| crystal | symmetry | functional | bulk modulus B [GPa] |
|---|---|---|---|
| Sc4O(VO3)(OH)9 | P21 | ML-r2SCAN meta-GGA | 79 |